Machine-learning estimates, not calculations

| formula | space group | system | method | result |
|---|---|---|---|---|
| monoclinic HfO2 | P21/c | Sr on Hf's site next to interstitial Cr | ML-predicted DFT-HSE06 | E_b ((Sr_Hf-Cr_i)^{0} from Sr_Hf^{2-} + Cr_i^{2+}, positive = bound) 1.42 eV |
| monoclinic Ga2O3 | - | La_Ga–Ga_i | surrogate DFT-HSE06 | E_b ((La_Ga-Ga_i)^{+} from La_Ga^{0} + Ga_i^{+}, positive = bound) 0.27 eV |
| theta-Al2O3 | - | V_Al–Cr_i | ML-estimated DFT-HSE06 | E_b (neutral pair from neutral constituents, positive = bound) 9.32 eV |
| 4H-SiC | - | Re_Si–Sb_Si | surrogate DFT-HSE06 | E_b ((Re_Si-Sb_Si)^{3+} from Re_Si^{2+} + Sb_Si^{+}, positive = bound) -0.85 eV |
| BN | F-43m | Ga on B's site next to Nb on B's site | ML-estimated DFT-HSE06 | E_b ((Ga_B-Nb_B)^{+} from Ga_B^{0} + Nb_B^{+}, positive = bound) 0.2 eV |
| 2H-AlN | - | Nb_Al–V_Al | ML-DFT-HSE06 | E_b ((Nb_Al-V_Al)^{-} from Nb_Al^{2+} + V_Al^{3-}, positive = bound) 3.8 eV |
| quartz (SiO2) | P3221 | Al_Si–Be_Si | surrogate DFT-HSE06 | E_b ((Al_Si-Be_Si)^{2-} from Al_Si^{-} + Be_Si^{-}, positive = bound) -0.33 eV |